Estimates from a network trained on simulations:

When K2Sn3I8 (No. 12) is calculated with ML-HSE06, the predicted Eg^SOC is 2.58 eV.

We ran ML-HSE06 on HgSb2F12 (No. 148) and found that its predicted Eg^SOC is 5.15 eV.

When CaSc2Sn2 (P4/mbm) is calculated with ML-r2SCAN, the predicted Eg^SOC is 0.00 eV.

We ran ML-r²SCAN+rVV10 on K5Al2H9Se (I-4c2) and found that its predicted Eg^SOC is 4.07 eV.